orthorhombic sodium selenate(010) surface (Fddd), from the bulk band edges by ML-DFT-r2SCAN -> ionization potential 7.77 eV
triclinic Br6 H32 N14 P2 S1 (P-1) by ML-r²SCAN+rVV10 -> bulk modulus B0 16.5 GPa
tetragonal Ba1 In4 Pt4 (P4_2/nmc) by ML-DFT-r2SCAN -> bulk modulus B0 101 GPa
K(110)/Ga2O3(0001) (corundum type) interface by ML-r²SCAN+rVV10 with HSE06 band edges -> Schottky barrier to the conduction band 0.32 eV
rhombohedral F1 Ho3 Se4(0001) surface (R-3m) by ML-DFT-r2SCAN (remark: 4f levels left out) -> ionization potential 6.30 eV
cubic Cs1 Ga1 O2(211) surface (Fd-3m) by ML-RPBE -> hydrogen adsorption energy calculated with the RPBE functional -0.73 eV
trigonal C1 Cu3 In2 O4 Y7 (P3) by ML-DFT-PBEsol -> bulk modulus B0 97 GPa
tetragonal Ba1 Be2 Os2 (I4/mmm) by ML-SCAN -> predicted bandgap 0.00 eV
non-crystalline S-Te-Ge-As (35 at.% Te, 8 at.% Ge and 6 at.% As, balance S) by ML-r²SCAN with HSE06's shift (remark: a learned potential made the glass; this method failed a lab check) -> predicted Tauc band gap 1.00 eV
monoclinic Ag1 Ga2 Rb1 Se2 Te2 (P2) by ML-r²SCAN+rVV10 -> modulus of rigidity (G) 12.5 GPa
monoclinic Ac1 In7 Se8 Te16 (P2_1/c) by ML-r²SCAN+rVV10 -> electron effective mass m* 0.46 m_0
rhombohedral Hf1 Mn2 Nb1 (R-3m) by ML-DFT-r2SCAN -> formation enthalpy -0.04 eV/atom
non-crystalline S-As-Se (31 at.% As and 4 at.% Se, balance S) by ML-r²SCAN+rVV10 (remark: a learned potential made the glass) -> E 13.0 GPa
F-43m SiC(100) deposited on I-4 Ag2CdGeTe4(001) by ML-r²SCAN+rVV10 with HSE06 band edges -> valence band offset ΔEv (positive if lower in Ag2CdGeTe4) -1.33 eV
triclinic As3 K1 Mg4 (P1) by ML-r²SCAN+rVV10 -> electron effective mass m* 0.28 m_0
Te2O3Cl2 (P-1), interstitial O by ML-DD-RSH-CAM (remark: further charges may be stable) -> acceptor ionization energy (0/-) 2.55 eV
crystalline Ta3Al on amorphous ZrO2 with 4.5 O/nm² between them by ML-DFT-r2SCAN (remark: a learned potential made the glass; this method failed a lab check) -> effective work function 3.78 eV
amorphous Se oxide by ML-DFT-r2SCAN (remark: a learned potential made the glass) -> dielectric constant κ (static) 9.8
RbLa2NbO6 (C2/m), Ta on Nb's site by ML-DFT-HSE06 (remark: further charges may be stable) -> (+/0) donor level above the valence band 0.94 eV
tetragonal Ca1 Ni2 Sb2 (I4/mmm) by ML-DFT-r2SCAN -> formation enthalpy -0.50 eV/atom
monoclinic Br3 Hg1 Na1(11-2) surface (C2/m) by ML-r²SCAN+D4 -> E_surf 0.15 J/m²
MnMgF4 (P-1) by ML-r²SCAN+U (remark: without LO-TO splitting) -> highest-frequency Γ mode without LO–TO splitting 513 cm⁻¹
orthorhombic C2 Hf4 In1 (Cmcm) by ML-DFT-r2SCAN -> ħω_p (r²SCAN) 3.53 eV
hexagonal F1 O3 Rb1 Se1 Sr1 (P-6m2) by ML-DFT-r2SCAN -> electron effective mass m* 1.34 m_0
monoclinic As4 Si2 Sr3 (C2/c), sulfur atom occupying an arsenic lattice site, in the growth regime where the defect forms most readily by ML-r²SCAN+rVV10 with HSE06 band edges (remark: further charges may be stable) -> ΔHf (EF = E_VBM + Eg/2) 0.67 eV
Ti2N deposited on c-BN(110) by ML-DFT-r2SCAN -> interface energy per unit area 3.12 J/m²
triclinic Ag1 F6 Si1 (P-1) by ML-DFT-r2SCAN -> electron effective mass m* 17.6 m_0
triclinic H8 N8 Zr2 (P-1) by ML-r²SCAN+rVV10 -> formation enthalpy -0.61 eV/atom
triclinic Au7 Cs8 Cu1 (P1) by ML-DFT-r2SCAN -> isotropic average of the lattice thermal conductivity tensor at 300 K without isotopic disorder (phonon Boltzmann equation, r2SCAN meta-GGA) 0.240 W/mK
rhombohedral Al1 Cd1 Sb1 Te1 (R3m) by ML-DFT-HSE06 -> ε(0) 10.8
monoclinic Cd1 Ga4 O16 Pr6 (C2) by ML-r²SCAN+rVV10 (remark: without LO-TO splitting) -> highest-frequency Γ mode without LO–TO splitting 710 cm⁻¹
rhombohedral As2 Lu1 Ti1 (R-3m), neutral arsenic vacancy, under arsenic-rich conditions by ML-DFT-r2SCAN -> E_f 3.64 eV